| formula | space group | case | theory | remark | result |
|---|---|---|---|---|---|
| RbAg₂Se₂ | P4/mmm | - | ML-r2SCAN meta-GGA | - | formation energy from the elements -0.53 eV atom⁻¹ |
| CoTa glass (atomic ratio Co:Ta = 92:8) | - | - | ML-r2SCAN meta-GGA | a learned potential made the glass; the modulus is about 15% above a fully relaxed glass's | Young's modulus 165 GPa |
| KZnGaS₃ | C222₁ | neutral point defect V_S, under sulfur-rich conditions | ML-r2SCAN meta-GGA | - | E_f 2.79 eV |
| Cd3Si on amorphous HfO2 with 4.5 O/nm² between them | - | - | ML-r2SCAN meta-GGA | a learned potential made the glass; this method failed a lab check | effective work function (EWF) 4.44 eV |
| Fr8Ta6O19 | I4/m | at 300 K | ML-r2SCAN meta-GGA | - | lattice contribution to thermal conductivity in the isotopically pure limit 0.54 W/(m K) |
| LiTl(100)/CsPbF₃(100) contact | - | - | ML-r²SCAN+rVV10 with HSE06 band edges | this method failed a lab check | Schottky barrier height for electrons 0.60 eV |
| Gd₇Zr₆InO₂₄ | P1̄ | - | ML-r2SCAN meta-GGA | - | estimated E_g 4.26 eV |
| Na(110) on YAlO3(010) (orthorhombic perovskite structure) | - | - | ML-r²SCAN+rVV10 with HSE06 band edges | - | Schottky barrier height for electrons 3.02 eV |
| palmierite-type Sr₃V₂O₈(022̄1) surface | - | - | ML-r2SCAN meta-GGA | - | E_vac − E_VBM 6.37 eV |
| Al₂OF₅ | C2 | - | ML-r²SCAN+U | - | estimated E_g 4.09 eV |
| amorphous Mg85Ta15 oxide | - | - | ML-r²SCAN with HSE06's shift | a learned potential made the glass; this method failed a lab check | estimated E_Tauc 4.92 eV |
| AgAlSeS | Cc | - | ML-r2SCAN meta-GGA | - | total (electronic + ionic) dielectric constant 8.1 |
| LiAg3Br4 | I-42m | - | ML-r²SCAN+rVV10 | - | hole eff. mass 1.59 mₑ |
| As(0001) with a LaRh(001) overlayer | - | - | ML-r²SCAN+rVV10 | this method failed a lab check | work of interfacial separation 1.87 J m-2 |
| NaGeHfTe₃ | Cmcm | - | ML-HSE06 hybrid DFT | - | formation energy from the elements -0.73 eV atom⁻¹ |
| Pd₅Cu₂₄ | I4̄3m | - | ML-r²SCAN, quasi-harmonic to first order | - | r²SCAN orientation-averaged coefficient of linear thermal expansion at room temperature 14.6 ×10⁻⁶ K⁻¹ |
| Ir | Fm-3m | dilute Au solute | ML-r2SCAN meta-GGA | - | solution energy relative to the elemental solute 1.44 eV |
| Zr₅CdAs₂(001) surface | I4/mcm | - | ML-RPBE | - | adsorption energy of CO calculated with the RPBE functional -3.08 eV |
| SnGeSe glass (atomic ratio Sn:Ge:Se = 8:62:30) | - | - | ML-r²SCAN+rVV10 | a learned potential made the glass | energy of formation -0.01 eV atom⁻¹ |
| Sr₂In₅Al₃ | P4̄m2 | - | ML-r2SCAN meta-GGA | - | estimated E_g 0.00 eV |
| Ag₂SeO₄(111) with a MnPt(110) overlayer | - | - | ML-r²SCAN+rVV10 | this method failed a lab check | work of interfacial separation 2.07 J m-2 |
| Cd₂SeS | P4̄m2 | point defect Li_Cd | ML-r²SCAN+rVV10 with HSE06 band edges | further charges may be stable | (0/-) acceptor level above the valence band 0.15 eV |
| RuO₂/AlN(101̄0) contact | - | - | ML-r2SCAN meta-GGA | - | interfacial energy γ -1.38 J m-2 |
| Ho(OH)₃ | P6₃/m | - | ML-r2SCAN meta-GGA | without LO-TO splitting | highest phonon wavenumber at q = 0 (without LO–TO splitting) 3775 cm-1 |
| Ca6Mo3P4Au | C2/m | - | ML-r²SCAN+rVV10 | - | plasma frequency 1.81 eV |
| Hf(0001)–Ti₅Si₃(101̄0) interface | - | - | ML-r²SCAN+rVV10 | this method failed a lab check | work of separation (WoS) 3.99 J m-2 |
| RbBiSe2 | R-3m | - | ML-r2SCAN meta-GGA | without LO-TO splitting | highest phonon wavenumber at q = 0 (without LO–TO splitting) 158 cm-1 |
| In₀.₇₅Al₀.₂₅P/In₀.₁₂₅Ga₀.₈₇₅As₀.₇₅Sb₀.₂₅ heterojunction, strained to In₀.₇₅Al₀.₂₅P (001) | - | - | ML-HSE06 with spin–orbit coupling | this method failed a lab check | conduction band offset (In₀.₁₂₅Ga₀.₈₇₅As₀.₇₅Sb₀.₂₅ relative to In₀.₇₅Al₀.₂₅P) -0.36 eV |
| ScTaC2 | Pnma | - | ML-r2SCAN meta-GGA | - | estimated E_g 0.00 eV |
| Hf₂₁.₇Zr₇.₁Lu₃Si₂O₆₆.₂ glass | - | - | ML-r²SCAN+rVV10 | a learned potential made the glass | Young's modulus 140 GPa |
| amorphous Si61B22Al17 oxide | - | - | ML-r2SCAN meta-GGA | a learned potential made the glass | static dielectric constant 4.07 |
| Pr2Al8FeCuAg4 | P6/mmm | - | ML-r2SCAN meta-GGA | - | plasma frequency 3.19 eV |